compound & space group & case & method & remark & result \\
\hline
Pb(111) on Y2SiO5(001) (X2 oxyorthosilicate structure) & - & - & ML-r²SCAN+rVV10 with HSE06 band edges & - & electron barrier 3.17 eV \\
Sn & I4_1/amd & dilute solid solution of bismuth & ML-r2SCAN & - & heat of solution from its element 0.23 eV \\
Na3AuO3 & P4_2/mnm & - & ML-r2SCAN & without LO-TO splitting & top optical phonon 617 cm-1 \\
α-Pt2Si (112)/AlB2-type YSi2 (10-10) interface & - & - & ML-r²SCAN+rVV10 & this method failed a lab check & work of separation 2.72 J/m² \\
Ba0.5Pb0.5Hf0.25Sn0.75O3/Ba0.5Ca0.5Hf0.25Sn0.75O3, (001) orientation, at the in-plane lattice constant of SrZrO3 & - & - & an ML model of a dielectric-dependent hybrid with spin–orbit coupling & this method failed a lab check & electron barrier from the first layer into the second 0.01 eV \\
tetragonal NbP (103)/trigonal AlPO4 (10-10) interface & - & - & ML-r²SCAN+rVV10 & this method failed a lab check & work of separation 0.55 J/m² \\
V12Fe2SiGe & P4/mmm & - & ML-r2SCAN & - & energy of formation -0.23 eV/atom \\
germanium in tungsten at 650 K & - & - & ML-r2SCAN & - & free energy of segregation to grain boundaries -1.51 eV \\